# Output of a DFT surrogate for real and hypothetical materials

(114)-oriented GaAu3Rh4 surface in I4/mmm
functional: ML-r²SCAN
r²SCAN ΔE_ads(S): -1.85 eV

(100)-oriented YCu3 surface in Fm-3m
functional: an ML model of the study of adsorption in HSE06+D4 (starting from r2SCAN's structures)
adsorption energy E_ads of CO calculated using HSE06 with the D4 dispersion correction: -2.04 eV

(11-20)-oriented SnAuNd surface in P63/mmc
functional: ML-BEEF-vdW, on RPBE's structures
E_ads of HCOO (BEEF-vdW): -2.81 eV

(0001)-oriented Pb2Pd3S2 surface in R-3m
functional: an ML model of the study of adsorption in HSE06 (starting from r2SCAN's structures)
HSE06 ΔE_ads(O): 1.92 eV

(001)-oriented TaCu2Ge surface in P4/mmm
functional: ML-RPBE
RPBE adsorption energy of H: -0.36 eV

(311)-oriented IrMnSc2 surface in Fm-3m
functional: ML-BEEF-vdW, on RPBE's structures
H adsorption energy (BEEF-vdW): -0.74 eV

(001)-oriented CuAg2O4 surface in I41/amd
functional: ML-RPBE
RPBE adsorption energy of O: 3.21 eV

(102)-oriented InNiHo2 surface in P4/mmm
functional: an ML model of the study of adsorption in HSE06+D4 (starting from r2SCAN's structures)
E_ads(O) from HSE06+D4: -2.60 eV

(110)-oriented V2Hf surface in Fd-3m
functional: an ML model of the study of adsorption in HSE06 (starting from r2SCAN's structures)
HSE06 ΔE_ads(N): -3.33 eV

(100)-oriented CuPt3Rh surface in P21/m
functional: ML-RPBE
RPBE adsorption energy of N: 0.59 eV

Ti2VCo6 in P6/mmm, (11-21) surface
functional: an ML model of the study of adsorption in HSE06+D4 (starting from r2SCAN's structures)
E_ads(Cl) from HSE06+D4: -2.38 eV

(101)-oriented Sn2RuNi surface in Pmn21
functional: an ML model of the study of adsorption in HSE06+D4 (starting from r2SCAN's structures)
E_ads(O) from HSE06+D4: 0.44 eV

(130)-oriented Ga2Cu2Pt3 surface in Ibam
functional: ML-r²SCAN
r²SCAN ΔE_ads(F): -0.56 eV

(110)-oriented Ru5Fe11 surface in P4/mmm
functional: an ML model of the study of adsorption in HSE06+D4 (starting from r2SCAN's structures)
E_ads(H) from HSE06+D4: -0.93 eV

(110)-oriented Ga4RbGe surface in Pmn21
functional: an ML model of the study of adsorption in HSE06 (starting from r2SCAN's structures)
HSE06 ΔE_ads(H): -0.23 eV

(310)-oriented Ba16O15Te surface in Im-3m
functional: an ML model of the study of adsorption in HSE06+D4 (starting from r2SCAN's structures)
E_ads(H) from HSE06+D4: -0.28 eV